Estimated by a model fitted to DFT

CuAu-I ordered In0.5Ga0.5As [P-4m2], Mo-Sn pair (Mo_In–Sn_Ga), ordered alloy by surrogate HSE06 hybrid DFT → binding energy (positive if they attract) (between neutral defects) 0 eV